Within ML-r2SCAN+U, Cr and Te on each other's sites in TmCrTeO6 [P-31c] (charge: 0) is found to have an energy to exchange two nearby atoms of 2.65 eV.